Formula & Symmetry & Case & Method & Remark & Result \\
\hline
orthorhombic Zr₁₃In₃ & Pcca & - & ML-DFT (r2SCAN) & - & formation energy -0.17 eV per atom \\
rhombohedral Bi₃VO₆ & R3̄ & - & ML-hybrid DFT (HSE06) & - & optical dielectric constant 5.65 \\
tetragonal Ta₅Mn₄Co₅Ru₆ & P4/mmm & Ru–Ta exchange defect, charge: 0 & ML-DFT (r2SCAN) & - & formation energy of a close antisite pair 0.30 eV \\
monolayer ZrSe2 on TiN(100) & - & - & ML-r²SCAN+rVV10 & - & ideal work of separation (unrelaxed) 1.00 J/m^2 \\
Ta3Nb9N4 & P63/mmc & (10-12) surface & ML-DFT (r2SCAN) & - & workfunction 3.77 eV \\
tetragonal FeNi₂Pt₉(001) surface & P4/mmm & - & ML-DFT (r2SCAN) & - & workfunction 5.06 eV \\
InAs₁₋ₓPₓ (x = 0.0625)/GaSb interface grown on InP(001) & - & - & ML-HSE06 + spin-orbit coupling & this method failed a lab check & valence band offset (InAs₀.₉₃₇₅P₀.₀₆₂₅ relative to GaSb) -0.72 eV \\
Pnma Co2Si(101) on P-4m2 Si3Ge(210) [diamond structure (310)], fit 4 & - & - & ML-r²SCAN+rVV10 with HSE06 band edges & this method failed a lab check & electron barrier height 0.45 eV \\
Y-doped Au at 700 K & - & - & ML-DFT (r2SCAN) & - & GB segregation free energy -0.41 eV \\
monoclinic Cs₂Rb₆As₃PCl₂₈ & P2₁ & - & ML-hybrid DFT (HSE06) & - & estimated band gap Eg 2.76 eV \\
SiH16C16SeS4 & P1 & - & ML-hybrid DFT (HSE06) & - & optical dielectric constant 3.31 \\
tetragonal ThCoAg₂P₂W₂O₆ & I4/mmm & - & ML-DFT (r2SCAN) & - & formation energy -1.75 eV per atom \\
amorphous Sc40Si38Ta22 oxide & - & - & ML-DFT (r2SCAN) & a learned potential made the glass & zero-frequency dielectric constant 11.4 \\
I4/mcm FeSn2(110) on P63/mmc SrCuAs(0001) & - & - & ML-r²SCAN+rVV10 with HSE06 band edges & this method failed a lab check & electron barrier height 0.73 eV \\
melt-quenched amorphous In₁₃.₂Sn₁₁.₇Al₆.₈Ga₆O₆₂.₃ & - & - & ML-r²SCAN+rVV10 & a learned potential made the glass & mass per unit volume 6.02 g/cm3 \\
tetragonal Tb₂CuAl & P4/mmm & - & ML-DFT (r2SCAN) & 4f levels left out & estimated band gap Eg 0.00 eV \\
F-doped Ti at 900 K & - & - & ML-DFT (r2SCAN) & - & GB segregation free energy -0.15 eV \\
LiF(100)/GeSe(001) stack & - & - & ML-r²SCAN+rVV10 with HSE06 band edges & - & valence band offset (LiF relative to GeSe) -4.60 eV \\
melt-quenched amorphous zinc-selenium (14 at.% Zn and 86 at.% Se) & - & - & ML-DFT (r2SCAN) & a learned potential made the glass & zero-frequency dielectric constant 10.0 \\
tetragonal Y₃Nb₂SbO₁₂(110) surface & I4/mcm & from the bulk band edges & ML-DFT (r2SCAN) & - & E_vac − E_VBM 6.86 eV \\
Mn₂Au(001)/Cu₃TaSe₄(100) & - & - & ML-r²SCAN+rVV10 & this method failed a lab check & work of separation 1.36 J/m^2 \\
Zn(0001) on Al-ended LiAlO2(101) (γ-LiAlO2 structure) & - & - & ML-r²SCAN+rVV10 with HSE06 band edges & - & electron barrier height 2.74 eV \\
rhombohedral Pb₂HfTiS₆ & R3m & - & ML-hybrid DFT (HSE06) & - & optical dielectric constant 9.8 \\
monoclinic BaAuO₂ & C2/m & - & ML-hybrid DFT (HSE06) & - & optical dielectric constant 4.89 \\
melt-quenched amorphous gallium-antimony-tellurium-sulfur (11 at.% Ga, 8 at.% Sb, 33 at.% Te and 48 at.% S) & - & - & ML-r²SCAN with HSE06's shift & a learned potential made the glass; this method failed a lab check & estimated Tauc gap 0.79 eV \\
orthorhombic ZrGa₆Fe₇Cu & Immm & - & ML-DFT (r2SCAN) & - & bulk elastic modulus 137 GPa \\
cubic Y₃SnPt₁₂Au₂ & F4̄3m & - & ML-DFT (r2SCAN) & - & estimated band gap Eg 0.00 eV \\
amorphous Ta₀.₈Ba₀.₂O₂.₂ on 4H-SiC & - & - & ML-r²SCAN with hybrid band edges & a learned potential made the glass; this method failed a lab check & conduction band offset (Ta₀.₈Ba₀.₂O₂.₂ relative to 4H-SiC) 0.36 eV \\
orthorhombic SrICl(001) surface & Pnma & - & ML-r²SCAN+rVV10 & - & E_vac − E_VBM 6.88 eV \\
cubic Eu₂HgTl & Fm3̄m & Eu–Tl exchange defect, charge: 0 & ML-r²SCAN+rVV10 & - & formation energy of a close antisite pair 1.81 eV \\
Mn-doped Ag at 400 K & - & - & ML-DFT (r2SCAN) & - & GB segregation free energy -0.02 eV \\
rhombohedral Lu₆TeO₁₂(0001) surface & R3̄ & - & ML-r²SCAN+rVV10 & - & E_vac − E_VBM 6.35 eV \\